Estimated by a model fitted to DFT

At the ML-estimated r2SCAN+rVV10 level, cubic ThN (100) on cubic LaPd$_{3}$ (100) shows a work per unit area to separate the interface into two free surfaces of 3 J m-2.
At the ML-estimated r2SCAN+rVV10 level, cubic Ir (111) on tetragonal WSi$_{2}$ (001) shows a work per unit area to separate the interface into two free surfaces of 4.8 J m-2.